Q: What does ML-r²SCAN give for Y$_2$Ir$_2$ZnAl (Ibam, orthorhombic)?
A: The ε$_2$^inter(1.25 eV) is 32.2.

Q: What does ML-r²SCAN give for PdAg$_2$Cu$_8$ (Immm, orthorhombic)?
A: The ε$_2$^inter(1.25 eV) is 9.8.

Q: What does ML-r²SCAN give for CaYCu$_{10}$ (Pmmm, orthorhombic)?
A: The ε$_2$^inter(1.25 eV) is 15.7.

Task: estimate the ML-r²SCAN+rVV10 result for NiBa$_2$As$_6$ (C2/m, monoclinic).
Answer: ε$_2$^inter(1.25 eV) 13.2

Task: estimate the ML-r²SCAN result for BaLa$_2$GeSi (I4mm, tetragonal).
Answer: ε$_2$^inter(1.25 eV) 17.6

Q: What does ML-r²SCAN give for Sc$_8$Ti$_4$Pt (I4/m, tetragonal)?
A: The ε$_2$^inter(1.25 eV) is 29.6.

Task: estimate the ML-r²SCAN result for Sc2Ni2Al (Immm).
Answer: ε$_2$^inter(1.25 eV) 24.6

Task: estimate the ML-r²SCAN result for ordered ScIn$_{0.2}$Al$_{0.8}$ (Cmm2, orthorhombic).
Answer: ε$_2$^inter(1.25 eV) 31.2

Q: What does ML-r²SCAN give for Ba$_5$SrZn$_6$ (Immm, orthorhombic)?
A: The ε$_2$^inter(1.25 eV) is 14.8.

Task: estimate the ML-r²SCAN result for ZnPdCuAl (P-6m2, hexagonal).
Answer: ε$_2$^inter(1.25 eV) 8.8

Q: What does ML-r²SCAN give for Hf$_2$Zr$_9$Rh$_6$Au$_3$ (Cmmm, orthorhombic)?
A: The ε$_2$^inter(1.25 eV) is 33.5.

Task: estimate the ML-r²SCAN result for Zr$_3$Sn$_2$ (P4/mbm, tetragonal).
Answer: ε$_2$^inter(1.25 eV) 21.6

Task: estimate the ML-r²SCAN result for MgBi$_2$Ca (Pmm2, orthorhombic).
Answer: ε$_2$^inter(1.25 eV) 5.94

Q: What does ML-r²SCAN give for CaYSn$_6$Pt$_2$ (Immm, orthorhombic)?
A: The ε$_2$^inter(1.25 eV) is 34.3.

Task: estimate the ML-r²SCAN result for MgPt3Ge2 (Cmmm).
Answer: ε$_2$^inter(1.25 eV) 26.8

Task: estimate the ML-r²SCAN result for Cr$_2$B$_2$Pt$_7$W (P-62m, hexagonal).
Answer: ε$_2$^inter(1.25 eV) 36.9

Q: What does ML-r²SCAN give for YRu$_2$AlC (Cmcm, orthorhombic)?
A: The ε$_2$^inter(1.25 eV) is 26.0.

Task: estimate the ML-r²SCAN result for YSc$_2$Cu$_2$ (Cmcm, orthorhombic).
Answer: ε$_2$^inter(1.25 eV) 18.5

Q: What does ML-r²SCAN give for Sc$_2$Pt$_4$GeSi (Amm2, orthorhombic)?
A: The ε$_2$^inter(1.25 eV) is 15.1.

Q: What does ML-r²SCAN give for La$_2$AlGa$_2$SiNi$_4$ (P-4m2, tetragonal)?
A: The ε$_2$^inter(1.25 eV) is 20.7.

Task: estimate the ML-r²SCAN+rVV10 result for BaPd$_2$Bi (R-3m, rhombohedral).
Answer: ε$_2$^inter(1.25 eV) 10.0

Task: estimate the ML-r²SCAN result for Y$_5$PtCu$_2$ (I4/mcm, tetragonal).
Answer: ε$_2$^inter(1.25 eV) 29.7

Q: What does ML-r²SCAN give for ordered Sr$_{0.8}$Ca$_{0.2}$Mo (P4/mmm, tetragonal)?
A: The ε$_2$^inter(1.25 eV) is 20.4.

Q: What does ML-r²SCAN give for HfAgSn$_2$ (P4/mmm, tetragonal)?
A: The ε$_2$^inter(1.25 eV) is 31.2.